# Estimates from a network trained on simulations for materials that may not exist

| formula | symmetry | theory | ΔEf [eV per atom] |
|---|---|---|---|
| AsCs3S7Sn | P-1 | ML-r2SCAN+rVV10 | -0.9 |
| Nd2S2Te | P-3m1 | ML-r2SCAN+rVV10 | -2.2 |
| Ta3In4Ni8Sn4Mo3 | R-3m | ML-DFT (r2SCAN) | -0.1 |
| In3LaPd2Y | C2/m | ML-DFT (r2SCAN) | -0.8 |
| Y11SbSe4S10 | P6/mmm | ML-r2SCAN+rVV10 | -2.2 |
| Mg3Na2Te4 | Cm | ML-r2SCAN+rVV10 | -1.0 |
| C5NaTh4 | Immm | ML-DFT (r2SCAN) | -0.2 |
| La2Pd4AuP3 | P-4m2 | ML-DFT (r2SCAN) | -1.0 |
| Bi2O7W | P1 | ML-r2SCAN+rVV10 | -1.6 |
| Sn2Ga4Bi | P2/m | ML-DFT (r2SCAN) | 0.1 |
| IrO5Ru | C2221 | ML-r2SCAN+U+rVV10 | -0.9 |
| Zr6PtBi2 | P-62m | ML-DFT (r2SCAN) | -0.6 |
| B2Co2Hf | Cmc21 | ML-DFT (r2SCAN) | -0.5 |
| Ga4Ni7Pt3Th2Y | P4/mmm | ML-DFT (r2SCAN) | -0.7 |
| In7N2Pd | P4/mmm | ML-DFT (r2SCAN) | -0.1 |
| S6SrUZr | P-421m | ML-r2SCAN+rVV10 | -1.7 |